{"compound": "MgZn3S2O2", "space_group": "I4/mmm", "system": "temperature: 300", "method": "ML-r²SCAN+rVV10", "r2SCAN-BTE orientationally averaged lattice thermal conductivity at room temperature in the isotopically pure limit [W/mK]": 6}
{"compound": "Sc4NbV3O16", "space_group": "Pc", "method": "ML-r2SCAN", "r2SCAN-BTE orientationally averaged lattice thermal conductivity at room temperature in the isotopically pure limit [W/mK]": 3.0}
{"compound": "CdGa2SiAs4", "space_group": "I-42m", "system": "temperature: 300", "method": "ML-r2SCAN", "r2SCAN-BTE orientationally averaged lattice thermal conductivity at room temperature in the isotopically pure limit [W/mK]": 13}
{"compound": "Fe2STe2", "space_group": "Ibam", "system": "at 300 K", "method": "ML-r²SCAN+rVV10", "isotopically pure lattice thermal conductivity [W/mK]": 3.1}
{"compound": "Hg2CdTe3", "space_group": "P3_2", "method": "ML-r²SCAN+rVV10", "r2SCAN-BTE orientationally averaged lattice thermal conductivity at room temperature in the isotopically pure limit [W/mK]": 0.4}
{"compound": "SrSnS3", "space_group": "Pnma", "system": "at 300 K", "method": "ML-r²SCAN+rVV10", "isotopically pure lattice thermal conductivity [W/mK]": 2.7}
{"compound": "Bi6SeO12", "space_group": "P-31c", "system": "temperature: 300", "method": "ML-r2SCAN", "r2SCAN-BTE orientationally averaged lattice thermal conductivity at room temperature in the isotopically pure limit [W/mK]": 1.4}
{"compound": "Sr2TaN3", "space_group": "C2/c", "system": "at 300 K", "method": "ML-r2SCAN", "isotopically pure lattice thermal conductivity [W/mK]": 2.3}
{"compound": "Ca10Zn10Ga2P15Au3", "space_group": "P2_1", "system": "at 300 K", "method": "ML-r2SCAN", "isotopically pure lattice thermal conductivity [W/mK]": 1.4}
{"compound": "Ca3In2P4", "space_group": "Pc", "method": "ML-r²SCAN+rVV10", "r2SCAN-BTE orientationally averaged lattice thermal conductivity at room temperature in the isotopically pure limit [W/mK]": 1.7}
{"compound": "BaSr2Li3Lu3S6O3", "space_group": "P1", "system": "at 300 K", "method": "ML-r2SCAN", "isotopically pure lattice thermal conductivity [W/mK]": 2.6}
{"compound": "SiSF8", "space_group": "R-3m", "system": "at 300 K", "method": "ML-r²SCAN+rVV10", "isotopically pure lattice thermal conductivity [W/mK]": 1.3}
{"compound": "BaAuScTe3", "space_group": "P-1", "method": "ML-r²SCAN+rVV10", "r2SCAN-BTE orientationally averaged lattice thermal conductivity at room temperature in the isotopically pure limit [W/mK]": 0.9}
{"compound": "KO", "space_group": "P21/c", "system": "at 300 K", "method": "ML-r2SCAN", "isotopically pure lattice thermal conductivity [W/mK]": 2.1}
{"compound": "Cs4TlPb2CrO6", "space_group": "P2_1", "system": "temperature: 300", "method": "ML-r2SCAN", "r2SCAN-BTE orientationally averaged lattice thermal conductivity at room temperature in the isotopically pure limit [W/mK]": 0.6}
{"compound": "Rb3InBr4", "space_group": "I4/mmm", "system": "temperature: 300", "method": "ML-r²SCAN+rVV10", "r2SCAN-BTE orientationally averaged lattice thermal conductivity at room temperature in the isotopically pure limit [W/mK]": 0.6}
{"compound": "Ga2TeS4", "space_group": "P2_1/m", "system": "temperature: 300", "method": "ML-r²SCAN+rVV10", "r2SCAN-BTE orientationally averaged lattice thermal conductivity at room temperature in the isotopically pure limit [W/mK]": 5}
{"compound": "Fe2SBr2", "space_group": "F222", "system": "temperature: 300", "method": "ML-r²SCAN+rVV10", "r2SCAN-BTE orientationally averaged lattice thermal conductivity at room temperature in the isotopically pure limit [W/mK]": 1.6}
{"compound": "Cd2In2Ga5Ge2N11", "space_group": "Pna2_1", "method": "ML-r2SCAN", "r2SCAN-BTE orientationally averaged lattice thermal conductivity at room temperature in the isotopically pure limit [W/mK]": 35}
{"compound": "Li2EuGeSeS3", "space_group": "Cm", "system": "at 300 K", "method": "ML-r2SCAN", "isotopically pure lattice thermal conductivity [W/mK]": 2.1}
{"compound": "Na2CaGeO4", "space_group": "I-42m", "method": "ML-r2SCAN", "r2SCAN-BTE orientationally averaged lattice thermal conductivity at room temperature in the isotopically pure limit [W/mK]": 5}
{"compound": "CaAlOAs", "space_group": "Pna2_1", "system": "temperature: 300", "method": "ML-r2SCAN", "r2SCAN-BTE orientationally averaged lattice thermal conductivity at room temperature in the isotopically pure limit [W/mK]": 5}
{"compound": "Zn2CuO3", "space_group": "Cmc2_1", "method": "ML-r2SCAN", "r2SCAN-BTE orientationally averaged lattice thermal conductivity at room temperature in the isotopically pure limit [W/mK]": 13}
{"compound": "BiSb3Te4Se2", "space_group": "P-1", "system": "at 300 K", "method": "ML-r2SCAN", "isotopically pure lattice thermal conductivity [W/mK]": 0.9}
{"compound": "SrMgGeSbAs", "space_group": "R3m", "method": "ML-r2SCAN", "r2SCAN-BTE orientationally averaged lattice thermal conductivity at room temperature in the isotopically pure limit [W/mK]": 3}
{"compound": "KCuTiSe3", "space_group": "C2/c", "method": "ML-r²SCAN+rVV10", "r2SCAN-BTE orientationally averaged lattice thermal conductivity at room temperature in the isotopically pure limit [W/mK]": 1.5}
{"compound": "CdH2SBr2", "space_group": "Cmc2_1", "method": "ML-r2SCAN", "r2SCAN-BTE orientationally averaged lattice thermal conductivity at room temperature in the isotopically pure limit [W/mK]": 0.8}
{"compound": "HfVN3", "space_group": "C2/c", "method": "ML-r2SCAN", "r2SCAN-BTE orientationally averaged lattice thermal conductivity at room temperature in the isotopically pure limit [W/mK]": 6}
{"compound": "stannic selenate (Sn(SeO4)2)", "space_group": "C2/c", "system": "at 300 K", "method": "ML-r2SCAN", "isotopically pure lattice thermal conductivity [W/mK]": 1.9}
{"compound": "ordered Mg0.5Hg0.5Te", "space_group": "Pna2_1", "system": "at 300 K", "method": "ML-r2SCAN", "isotopically pure lattice thermal conductivity [W/mK]": 0.7}
{"compound": "Ba3Lu2O5S", "space_group": "P4/mmm", "system": "at 300 K", "method": "ML-r2SCAN", "isotopically pure lattice thermal conductivity [W/mK]": 2.2}
{"compound": "CaLuCuSe2S", "space_group": "Cmcm", "system": "at 300 K", "method": "ML-r²SCAN+rVV10", "isotopically pure lattice thermal conductivity [W/mK]": 2.3}